# Machine-learning estimates for real and hypothetical materials

With ML-DFT (r2SCAN), we obtain for a BeMgS2(110) slab in Pna21, orthorhombic a valence band maximum below the vacuum level of 6.72 eV.
With ML-r2SCAN+rVV10, we obtain for a K4O12Zr5(01-12) slab in P-3m1, trigonal a valence band maximum below the vacuum level of 4.88 eV.